crystal; space group; method; remark; result
YMg2As2; P-3m1; ML-r2SCAN, quasi-harmonic to first order; -; r²SCAN orientation-averaged coefficient of linear thermal expansion at 300 K 13.6 ×10⁻⁶ K⁻¹
amorphous SiO₂/HfO₂ interface modified by an oxide layer of 75 at.% Sc and 25 at.% Tm on a cation basis; -; ML-r²SCAN; "a learned potential made the glass; this method failed a lab check; the HfO2 is largely crystalline"; threshold voltage shift -0.147 V
hexagonal Ta₂AlC; No. 194; ML-r²SCAN; -; electrical resistivity at 300 K 14.3 μΩ-cm
Ga (010)–β-gallia-structured Al₂O₃ (100) interface; -; ML-r2SCAN+rVV10 with HSE06 band edges; -; n-SBH 3.31 eV